Approximate values from a learned model for known or invented materials (not simulated directly)

Crystal & Space group & Method & Remark & Highest phonon wavenumber at q = 0 (without LO–TO splitting) [cm⁻¹] \\
\hline
AgIn2AsTe2 & I-4m2 & ML-r²SCAN+rVV10 & without LO-TO splitting & 206 \\
monoclinic Zr$_{3}$Ge$_{3}$Bi$_{8}$O$_{24}$ & Pc & ML-r²SCAN & without LO-TO splitting & 825 \\
monoclinic ScGa$_{2}$(VO$_{4}$)$_{3}$ & C2 & ML-r²SCAN+U & without LO-TO splitting & 1007 \\
triclinic RaSeS$_{2}$ & P-1 & ML-r²SCAN+rVV10 & without LO-TO splitting & 418 \\
Sr3MgAg3Sb6 & P-4m2 & ML-r²SCAN & without LO-TO splitting & 214 \\
SeMg2 & Pa-3 & ML-r²SCAN & without LO-TO splitting & 300 \\
rhombohedral Ni$_{2}$GeTe$_{4}$ & R-3m & ML-r²SCANh & without LO-TO splitting & 222 \\
GaCuRhO4 & Cm & ML-r²SCAN+U & without LO-TO splitting & 660 \\
monoclinic C$_{8}$H$_{7}$IO & Cc & ML-r²SCAN & without LO-TO splitting & 3176 \\
orthorhombic Sr$_{5}$GeTe$_{3}$ & Cmcm & ML-r²SCAN+rVV10 & without LO-TO splitting & 182 \\
YNi4Zn4 & P42/nmc & ML-r²SCAN & without LO-TO splitting & 284 \\
orthorhombic Li$_{3}$LuSiO$_{5}$ & Pna2$_{1}$ & ML-r²SCAN & without LO-TO splitting & 977 \\